Surrogate-model predictions

orthorhombic ScGe(111)/trigonal Mg$_{3}$Sb$_{2}$(01$\bar{1}$1) interface / ML-estimated r2SCAN+rVV10 (remark: this method failed a lab check: work of separation) / ideal work of separation: 0.79 J m-2
tetragonal Zr$_{2}$Si(001)/cubic ZrN(100) interface / ML-estimated r2SCAN+rVV10 / ideal work of separation: 3.17 J m-2
tetragonal NbIr(110)/orthorhombic Mo$_{2}$C(010) interface / ML-estimated r2SCAN+rVV10 / ideal work of separation: 4.99 J m-2
Pm-3n Nb3Pt(110) on P-4m2 CdZnTe2(100) [zincblende (110)] / ML-estimated r2SCAN+rVV10 (remark: this method failed a lab check: work of separation) / ideal work of separation: 2.23 J m-2
tetragonal Hf$_{3}$Si$_{2}$(110)/cubic Mo(110) interface / ML-estimated r2SCAN+rVV10 / ideal work of separation: 5.04 J m-2
rhombohedral PtCoO$_{2}$(01$\bar{1}$2)/hexagonal Sr(0001) interface / ML-estimated r2SCAN+rVV10 / ideal work of separation: 2.39 J m-2
cubic ZrN(100)/cubic HoMg(100) interface / ML-estimated r2SCAN+rVV10 / ideal work of separation: 2.13 J m-2
rhombohedral Ni$_{3}$Se$_{2}$(10$\bar{1}$1)/cubic Ar(100) interface / ML-estimated r2SCAN+rVV10 (remark: this method failed a lab check: work of separation) / ideal work of separation: 0.15 J m-2